Estimates for ideal, clean interfaces

| Compound | Method | Remark | Work of separation [J/m²] |
|---|---|---|---|
| cubic Pd(100)/tetragonal VNi3(001) | ML-estimated r2SCAN+rVV10 | - | 5.2 |
| cubic LaPd3(100)/hexagonal BN(0001) | ML-estimated r2SCAN+rVV10 | this method failed a lab check: work of separation | 0.6 |
| hexagonal Tm(0001)/hexagonal HfB2(10-11) | ML-estimated r2SCAN+rVV10 | - | 3.4 |
| tetragonal NbTe4(100)/hexagonal TiSe(10-10) | ML-estimated r2SCAN+rVV10 | - | 1.1 |
| tetragonal Sm2O2Te(101)/trigonal MgBr2(0001) | ML-estimated r2SCAN+rVV10 | - | 0.4 |
| hexagonal TiSe(10-10)/hexagonal TaSi2(0001) | ML-estimated r2SCAN+rVV10 | - | 2.1 |
| NiAl(110)/Ni2B(101) (CuAl2 structure) interface | ML-estimated r2SCAN+rVV10 | this method has passed no lab check, and failed one on pairs that react | 4 |
| Pt(001)/LiTaO3(11−20) (lithium niobate structure) interface | ML-estimated r2SCAN+rVV10 | this method failed a lab check: a work of adhesion's change between two substrates | 1.2 |